Properties predicted by machine learning for possibly hypothetical materials:

Calculations on tetragonal Zn4GaNi10B4 [#139] with ML-DFT-r2SCAN yield an ωp of 3.85 eV.

Calculations on tetragonal MnNi2Zn [#139] with ML-DFT-r2SCAN yield a bulk elastic modulus of 164 GPa.

With ML-HSE06 + spin-orbit coupling, we obtain for the interface of GaSb0.0625As0.9375 with GaAs on AlAs(001) (remark: this method failed a lab check) an electron barrier from GaAs0.9375Sb0.0625 into GaAs of 0.05 eV.

With ML-r2SCAN+rVV10, we obtain for orthorhombic Li2SiGeTe2S2 [#31] a ΔEf of -0.71 eV atom⁻¹.

Calculations on amorphous Ti59Ta24Pb10Si7 oxide with ML-r2SCAN with HSE06's shift (remark: a learned potential made the glass; this method failed a lab check) yield an estimated Eg (Tauc) of 4.04 eV.

Calculations on a neutral Ga vacancy in Y2RuGa3 [P63/mmc] (Ga-rich) with ML-DFT-r2SCAN yield a ΔEf of 2.15 eV.

With ML-DFT-r2SCAN, we obtain for orthorhombic BaLaSbO5 [#19] a clamped-ion dielectric permittivity ε(∞) of 3.87.

Calculations on amorphous Ti0.85Si0.15Ox with ML-r2SCAN+rVV10 (remark: a learned potential made the glass) yield a Young's modulus (Y) of 110 GPa.

With ML-DFT-r2SCAN, we obtain for orthorhombic Zn2Ga8Sn [#65] an estimated band gap Eg of 0.00 eV.

With ML-DFT-r2SCAN, we obtain for rhombohedral Hf2Ca2N3 [#166] an estimated band gap Eg of 0.00 eV.

With ML-DFT-r2SCAN, we obtain for cubic Al6PtPb [#210] a G of 36.5 GPa.

With ML-DFT-r2SCAN, we obtain for cubic La6Zr2Cr2CO4 [#225] a G of 55 GPa.